At the ML-r2SCAN+rVV10 level, amorphous In57Hf43 oxide (remark: a learned potential made the glass) shows a density of 8.0 g cm⁻³.
At the ML-r2SCAN+rVV10 level, amorphous Si53Ca19B14Ta14 oxynitride with 42% N (remark: a learned potential made the glass) shows a density of 3.7 g cm⁻³.
According to ML-r2SCAN+rVV10, amorphous 56TiO2·30HfO2·14SrO (remark: a learned potential made the glass) has a density of 5.7 g cm⁻³.
At the ML-r2SCAN+rVV10 level, a-Ca41Te50Se9 (remark: a learned potential made the glass) shows a density of 4.3 g cm⁻³.
At the ML-r2SCAN+rVV10 level, a-Ge35As8Te50Se7 (remark: a learned potential made the glass) shows a density of 5.3 g cm⁻³.
According to ML-r2SCAN+rVV10, a-Ga10Ge25Si22Te43 (remark: a learned potential made the glass) has a density of 4.8 g cm⁻³.
At the ML-r2SCAN+rVV10 level, amorphous Zn77Si18Te5 oxide (remark: a learned potential made the glass) shows a density of 4.9 g cm⁻³.
At the ML-r2SCAN+rVV10 level, a-As3Te11Se86 (remark: a learned potential made the glass) shows a density of 4.4 g cm⁻³.
According to ML-r2SCAN+rVV10, amorphous 45SiO2·32MgO·23SrO (remark: a learned potential made the glass) has a density of 3.2 g cm⁻³.
According to ML-r2SCAN+rVV10, amorphous 33.3In2O3·40SnO2·26.7GeO2 (remark: a learned potential made the glass) has a density of 6.3 g cm⁻³.
According to ML-r2SCAN+rVV10, amorphous Ag36Ge29W25Al10 oxide (remark: a learned potential made the glass) has a density of 6.0 g cm⁻³.
According to ML-r2SCAN+rVV10, a-(HfO2)0.925(Y2O3)0.048(Al2O3)0.027 (remark: a learned potential made the glass) has a density of 8.9 g cm⁻³.
At the ML-r2SCAN+rVV10 level, amorphous Si59Pt29Hf12 oxynitride with 15% N (remark: a learned potential made the glass) shows a density of 4.9 g cm⁻³.
According to ML-r2SCAN+rVV10, amorphous 84.4HfO2·15.6B2O3 (remark: a learned potential made the glass) has a density of 7.9 g cm⁻³.
According to ML-r2SCAN+rVV10, amorphous 57.8Nb2O5·14.7Al2O3·17.2SiO2·10.3PbO (remark: a learned potential made the glass) has a density of 4.2 g cm⁻³.
At the ML-r2SCAN+rVV10 level, amorphous Al89B7Sr4 oxide (remark: a learned potential made the glass) shows a density of 3.2 g cm⁻³.
At the ML-DFT (r2SCAN) level, Ni53Al24Cr17B6 metallic glass (remark: a learned potential made the glass) shows a density of 6.7 g cm⁻³.
At the ML-r2SCAN+rVV10 level, a-Si0.74Hf0.15Al0.11O0.704N0.827 (remark: a learned potential made the glass) shows a density of 4.0 g cm⁻³.
According to ML-r2SCAN+rVV10, amorphous Ta55Al22Zr18Ti5 oxide (remark: a learned potential made the glass) has a density of 6.4 g cm⁻³.
According to ML-r2SCAN+rVV10, a-W22Te26S52 (remark: a learned potential made the glass) has a density of 5.4 g cm⁻³.
At the ML-r2SCAN+rVV10 level, amorphous 48.6TeO2·27.6ZrO2·10.5Nb2O5·13.3TiO2 (remark: a learned potential made the glass) shows a density of 5.1 g cm⁻³.
At the ML-r2SCAN+rVV10 level, amorphous 25.8Al2O3·36.5ZrO2·26.4SiO2·11.3TiO2 (remark: a learned potential made the glass) shows a density of 3.8 g cm⁻³.
At the ML-r2SCAN+rVV10 level, a-In15Nb7Te78 (remark: a learned potential made the glass) shows a density of 5.7 g cm⁻³.
At the ML-r2SCAN+rVV10 level, a-(In2O3)0.274(ZnO)0.548(SnO2)0.178 (remark: a learned potential made the glass) shows a density of 6.4 g cm⁻³.